Surrogate-model predictions

Compound  Space group  Case  Theory  Result
bixbyite In2O3  -  Sn-on-In substitution and C occupying one In site on neighbouring sites  ML-predicted HSE06  binding energy (attraction positive) for C_In(+2) + Sn_In(+1) → C_In–Sn_In(+3) -0.26 eV
HfZrO4  Pc  W substituting for Zr with Y occupying one Hf site as its nearest neighbour, an ordered alloy  estimated HSE06  binding energy (positive if they attract) (Fermi level at the host's own trapped hole's level) 0.11 eV
cubic Y2O3  Ia-3  B on Y's site next to F on O's site  ML-estimated HSE06  binding energy (positive if they attract) (B_Y(+1) + F_O(+1) → B_Y–F_O(+2)) 0.52 eV
monoclinic Ga₂O₃  -  B on the Ga site neighboring vanadium in an interstitial position  surrogate HSE06  binding energy of the complex (positive if bound) for B_Ga (q = 0) + vanadiumᵢ (q = +2) -> (B_Ga–vanadiumᵢ) (q = +2) 0.87 eV
sapphire (Al2O3)  -  Ni_Al-V_O pair  ML-estimated HSE06  binding energy associated with Ni_Al(-1) + v_O(+1) → Ni_Al–v_O(0) 1.5 eV
HfO2  Pca21  complex of a K interstitial and an O interstitial  ML-predicted HSE06  pair binding energy for a Fermi level at the host's own trapped hole's level -0.75 eV
orthorhombic Si2N2O  -  nearest-neighbour pair of the Cl-on-N substitution and one N atom in place of a host O atom  ML-estimated HSE06  complex binding energy, Cl_N(-2) + N_O(-1) → Cl_N–N_O(-3) -0.77 eV
4H-SiC  -  substitutional O on the C sublattice next to an extra, interstitial Mn atom  estimated HSE06  energy gain upon O_C(0) + Mn_i(0) → O_C–Mn_i(0) 1.75 eV
zinc-blende InP  -  Be replacing an In atom beside Al replacing an In atom  ML-predicted HSE06  binding energy (positive if they attract) (Fermi level at mid-gap) -0.06 eV
wurtzite BeO  -  P in place of one O atom beside B on the Be site  estimated HSE06  neutral binding energy 7 eV
silicon  -  nearest-neighbour configuration of the Pd_Si substitutional defect and Bi at a site normally held by Si  ML-predicted HSE06  complex binding energy with E_F at the valence band's top -0.19 eV
cubic BN  -  Cu on the B site paired with Mo on the B site  estimated HSE06  binding energy in the neutral charge state 4.94 eV
InGaZnO4  P2/m  Al substituting for Zn paired with Cd on the Ga site, an ordered alloy  ML-estimated HSE06  energy released by the reaction Al_Zn(+1) + Cd_Ga(0) → Al_Zn–Cd_Ga(+1) 0.16 eV
rutile GeO2  -  nearest-neighbor pair of a Cu_i interstitial and gallium at a germanium site  estimated HSE06  binding energy (positive if they attract) (Fermi level at mid-gap) 1.06 eV
diamond  -  Ge on the C sublattice and the Cd_C substitutional defect on neighbouring sites  ML-estimated HSE06  binding energy (positive if they attract) (Fermi level at the valence band's top) 1.04 eV
bulk 2H-MoS2  -  interstitial N atom paired with Te occupying one S site at nearest-neighbour distance  estimated HSE06  binding energy (Fermi level at the conduction band's bottom) -0.02 eV
α-quartz SiO2  -  Mg on Si's site next to Na on Si's site  surrogate HSE06  complex binding energy with E_F at mid-gap 0.64 eV
bulk 2H-WS2  -  nearest-neighbour pair of a single F atom replacing S and one Ta atom in place of a host W atom  ML-estimated HSE06  binding energy evaluated at the conduction band's bottom 0.31 eV
wurtzite AlN  P63mc  1NN complex of one Br atom in place of a host N atom with the Li interstitial  ML-HSE06  neutral-state association energy 0.79 eV
B1 MgO  -  complex of chlorine in place of one oxygen atom and a magnesium vacancy  ML-estimated HSE06  energy released by the reaction Cl_O(+1) + v_Mg(-2) → Cl_O–v_Mg(-1) 2.06 eV
hafnon (HfSiO4)  -  empty Si lattice site with substitutional Re on the Si site as its nearest neighbour  ML-predicted HSE06  binding energy associated with Re_Si(+3) + v_Si(-1) → Re_Si–v_Si(+2) 1.46 eV
zinc-blende CdTe  -  complex of silver substituting for cadmium and a Ti_Cd substitution  estimated HSE06  binding energy associated with Ag_Cd(-1) + Ti_Cd(+2) → Ag_Cd–Ti_Cd(+1) 0.57 eV
monoclinic ZrO2  -  Al_Zr-Ta_Zr complex  estimated HSE06  binding energy, neutral complex from neutral partners 4 eV
β-Si3N4  -  complex of calcium in place of one silicon atom and a H_i interstitial  ML-predicted HSE06  binding energy (positive if they attract) (Fermi level at the valence band's top) 0.87 eV
zinc-blende GaAs  -  nearest-neighbour pair of substitutional Sn on the Ga site and interstitial N  ML-HSE06  energy released by the reaction Sn_Ga(+1) + N_i(0) → Sn_Ga–N_i(+1) 0.1 eV
wurtzite ZnO  -  Cu at an interstitial site directly beside one Al atom in place of a host Zn atom  ML-predicted HSE06  complex binding energy for total charge +3 -1.14 eV
zinc-blende SiGe  F-43m  Y occupying one Ge site paired with one Be atom in an interstitial position at nearest-neighbour distance, an ordered alloy  ML-HSE06  energy lowering upon pairing, Y_Ge(-1) + Be_i(0) → Y_Ge–Be_i(-1) 0.43 eV
diamond-cubic Ge  -  Zn substituting for Ge immediately neighbouring Fe at an interstitial site  estimated HSE06  binding energy with the Fermi level at the conduction band's bottom 0.55 eV